* K2Rb3Li4Sb3 (C2): ML-r2SCAN+rVV10 and r2SCAN hole polaron mass 2.8 m_e
* BaErBiSe4 (P2/m): ML-r2SCAN+rVV10 and r2SCAN hole polaron mass 0.8 m_e
* AgHgAlTe3 (Cm, monoclinic): ML-r2SCAN+rVV10 and r2SCAN hole polaron mass 0.4 m_e
* Sc4V3PO16 (P21, monoclinic): ML-DFT (r2SCAN) hole polaron mass 14 m_e
* Y2GeO4 (R-3m, rhombohedral): ML-r2SCAN+rVV10 and r2SCAN hole polaron mass 2.8 m_e
* Ca2ZnSe3 (Immm, orthorhombic): ML-DFT (r2SCAN) hole polaron mass 1.2 m_e
* Ca21HfZr3O29 (Cmm2, orthorhombic): ML-r2SCAN+rVV10 and r2SCAN hole polaron mass 9 m_e
* CsCu3Se2 (C2/m, monoclinic): ML-DFT (r2SCAN) hole polaron mass 1.5 m_e
* Ca2MgS3 (Pnma, orthorhombic): ML-DFT (r2SCAN) hole polaron mass 1.6 m_e
* Cu2HgSeS4 (Pmn21, orthorhombic): ML-DFT (r2SCAN) hole polaron mass 0.6 m_e
* ZrTeSe4 (C2/m, monoclinic): ML-r2SCAN+rVV10 and r2SCAN hole polaron mass 0.27 m_e
* La4TeSN2F2 (I-4m2, tetragonal): ML-DFT (r2SCAN) hole polaron mass 1.6 m_e